# Neural-network predictions for possibly hypothetical materials

| Compound | Space group | Method | Remark | Result |
|---|---|---|---|---|
| TePtF6 | R-3, #148 | ML-r2SCAN and HSE06 | - | strongest infrared line wavenumber 451 cm-1 |
| La2MgWO6 | P-1, #2 | ML-HSE06 | - | n 2.15 |
| CaLiP2Se6 | R3 | ML-r2SCAN+rVV10 and r2SCAN | - | maximum harvesting FOM (e31,f)²/(ε_0ε_r) 0.39 GPa |
| LaPr3Ho12S24 | Cc, #9 | ML-r2SCAN + spin-orbit coupling | 4f levels left out | band gap Eg including spin-orbit coupling (r2SCAN) 1.95 eV |